Surrogate-model predictions

formula, method, remark, work per unit area to separate the interface into two free surfaces [J m-2]
P213 PtAl(111) on P63mc InN(10-10), ML-predicted r²SCAN+rVV10, this method failed a lab check: work of separation, 2.8
Pm-3m SrTl(110) on R-3m LiRhO2(10-14), ML-predicted r²SCAN+rVV10, this method failed a lab check: work of separation, 2.4